In place of calculations or measurements, all entries below give a machine-learned model's estimate of what the named method would yield. Some random noise has been added.

The value we adopt for the ML-estimated HSE binding energy E<sub>b</sub> (positive if bound) for neutral pair from neutral constituents of Hf<sub>Zr</sub>–Cl<sub>i</sub> in monoclinic ZrO<sub>2</sub> (P2<sub>1</sub>/c) is 0.8 eV.
For reference, the ML-estimated HSE binding energy (positive if they attract) (between neutral defects) for Fe_{i}–V_{Ge} in α-quartz GeO2 is about 10.3 eV.
Going by ML-estimated HSE, the neutral binding energy (referenced to the two isolated neutral defects, positive if pairing is favoured) for 1L-WSe2 with the nitrogen-on-Se substitution sitting right next to the boron adatom should be 2.17 eV.
For reference, the ML-estimated HSE binding energy (positive if they attract) (between neutral defects) for the (Pt_i + P_As) complex in zincblende GaAs is 0.5 eV.
We report the ML-estimated HSE binding energy (positive if they attract) (between neutral defects) for an Au–vacancy defect pair (Au_Zn–V_Zn) in cubic zinc telluride as 0.2 eV.
For a system consisting of a vanadium-for-gallium substitution neighboring interstitial carbon in GaAs, the ML-estimated HSE binding energy (positive if they attract) (between neutral defects) is about 2.6 eV.
For reference, the ML-estimated HSE pair binding energy (positive if bound) for neutral defects for Bi_S-Ba_W in tungstenite (WS2) (P63/mmc) is 0.5 eV.
With exchange and correlation described by ML-estimated HSE, the E_bind (neutral defects, positive means attraction) for O replacing C next to As replacing C in 3C-carborundum is 0.2 eV.
Q: What is the ML-estimated HSE association energy for neutral defects (positive means attraction) for a Se–F defect pair (SeO–FO) in monoclinic ZrO2? A: 0.2 eV.
Here the pairing energy (isolated neutral defects minus neutral pair, positive if bound) for ruthenium occupying one Mo site immediately neighbouring nitrogen occupying one S site in 1L-MoS2 is given by ML-estimated HSE as 0.8 eV.
Property: binding energy of the complex (positive = bound) for neutral defects; system: the hydrogen–fluorine complex (H<sub>i</sub>–F<sub>i</sub>) in tetragonal SrTiO<sub>3</sub> (I4/mcm, No. 140); ML-estimated HSE value: about 3.70 eV.
ML-estimated HSE puts the neutral-pair binding energy for an extra zirconium atom on the monolayer next to lithium at a site normally held by Mo in 1L-MoSe2 at 5.2 eV.
For a substitutional La impurity at the Ti site adjacent to interstitial Cr (La_Ti–Cr_i) in anatase titanium(IV) oxide, we find the ML-estimated HSE pair binding energy for neutral defects (positive = bound) to be 4.0 eV.
In this work, the binding energy Eb (neutral defects, positive means attraction) for Au substituting for Ga adjacent to Ge substituting for Ga in zinc-blende gallium antimonide at the ML-estimated HSE level is 0.9 eV.
The binding energy for neutral defects (> 0 is attractive) for Cd on Ge's site next to S on O's site in rutile GeO2 (P42/mnm), according to ML-estimated HSE, is 1.4 eV.
If ML-estimated HSE is used for the (S$_{\mathrm{C}}$ + Cl$_{\mathrm{i}}$) complex in zinc-blende silicon carbide, the resulting pair binding energy (positive if bound) for neutral defects is 1.7 eV.
In the case of Co on Zn's site next to interstitial Zn in zinc-blende ZnSe (F-43m), the binding energy (> 0 is attractive) for neutral pair from neutral constituents from ML-estimated HSE is 1.6 eV.
